Estimates, from a fitted model

For each compound: ML-estimated bulk modulus [GPa]; ML-estimated highest phonon frequency [cm⁻¹]; ML-estimated formation enthalpy [eV/atom]
BiNa2O4 52, 657, -1.38
CeCs2O11V2Y2 68, 897, -3.13
LaO2P2 72, 696, -2.36
EuO2 170, 522, -2.91
Si2.1Ge0.9N4 220, 1027, -0.95
As2Be3 80, 602, -0.28
Ce2FeO6Pd 170, 624, -2.64
K0.97Li0.03F (Fm-3m, #225) 32, 227, -2.96
BaO18P6Rb4 34, 1193, -2.66
CoCrH2O5 (C2/c, #15) 48, 2243, -1.38
CaHIO4 41, 1618, -1.52
H2O13Sn6 160, 1535, -1.79
GeScSm 70, 242, -0.85
LaSiTe4 32, 369, -0.86
SrEu2NiO5 130, 630, -2.88
Gd3Ge3O10F 140, 867, -2.95
VCd13 55, 178, 0.04
NbO8Si2Tb 170, 1067, -3.29
Bi2FeMg2 47, 246, -0.14
Ca1.01Fe0.01Si0.931Sn1.01Ge0.049O5 120, 990, -2.81
CaTi0.38Si1.62O5 120, 1085, -3.28
AgCMo2 200, 686, 0.07
NdO3Y 150, 607, -3.84
O2Sc 200, 855, -3.31
ZrAlCu2 120, 273, -0.40
GaLa3O6 120, 650, -3.42
Sm2SrCr2O7 170, 704, -3.18
AgTe4 38, 159, -0.02
Cd16Ce6Hf3Mg8Rh5 72, 257, -0.40
NaSe2Tm 43, 192, -1.91
YbMg0.5Zn1.5Bi2 44, 227, -0.46
Co3B8Nb7 270, 707, -0.70